Surrogate-model predictions

Crystal & Symmetry & System & Functional & Remark & Result \\
\hline
monoclinic HfO2 & - & Na on the Hf sublattice with a single N atom replacing O as its nearest neighbour & ML-estimated HSE06 & shallow levels aren't counted & transition level above valence band (+4/+3) 0.9 eV \\
4H-SiC & P63mc & nearest-neighbor pair of an extra, interstitial F atom and In at a C site & ML-predicted HSE06 & - & pair binding energy for a Fermi level at the conduction band's bottom 0.09 eV \\